ML-r²SCAN predicts that YbCr16Sb48Pb3 [R-3m] has a ΔE_f of -0.07 eV atom⁻¹.
ML-r2SCAN+rVV10 with HSE06 band edges predicts that Cu(001) on a LiTaO3(10−10) substrate has a barrier height Φ_Bn of 1.31 eV.
ML-r²SCAN predicts that a-Al0.6Ge0.4O1.389N0.208 (remark: a learned potential made the glass) has an estimated E_gap (incl. tail states) of 3.16 eV.
ML-HSE06+SOC gives the In0.3125Al0.4375Ga0.25N/AlGaN (Al content 81.25%) heterojunction (substrate: AlN(0001)) (remark: this method failed a lab check) a CBO (Al0.8125Ga0.1875N relative to In0.3125Al0.4375Ga0.25N) of 1.57 eV.
ML-r2SCAN+rVV10 predicts that CsRbMg8As2P4 [No. 12] has a ΔE_f of -0.81 eV atom⁻¹.
ML-r²SCAN gives In2CoF8 [No. 12] a K_0 of 97 GPa.
ML-r2SCAN+U gives NS2 [P4/ncc] a hole effective mass of 1.98 m0.
ML-r2SCAN+rVV10 with HSE06 band edges predicts that single-layer ZrS2 contacted by VN(100) (remark: this method failed a lab check) has a barrier height Φ_Bn of 0.31 eV.
ML-r2SCAN+rVV10 gives Tl2ZnI4 [P21] a ΔE_f of -0.70 eV atom⁻¹.
ML-r²SCAN gives the (001) surface plane of LiN3O8 [No. 14] an IP of 8.16 eV.
ML-r²SCAN predicts that the (101) surface plane of LaLuS3 [No. 62] has an IP of 5.83 eV.
ML-r²SCAN gives a largely disordered BaMo gate on a-Al2O3 (remark: a learned potential made the glass; this method failed a lab check) an effective metal work function of 3.14 eV.